{"compound": "Ba2CrSbO6", "space_group": "P21/c, monoclinic", "method": "ML-r²SCAN+U", "hole effective mass [m_0]": 3.4}
{"compound": "YCu3O2(SO3)2Br", "space_group": "Pmmn, orthorhombic", "method": "ML-r²SCAN+rVV10", "hole effective mass [m_0]": 2.09}
{"compound": "CaMo3O(AsO4)3", "space_group": "P21/m, monoclinic", "method": "ML-r²SCAN+U", "hole effective mass [m_0]": 3.7}
{"compound": "Sr3(LaO3)As", "space_group": "P63/mmc", "method": "ML-r2SCAN meta-GGA", "hole effective mass [m_0]": 0.62}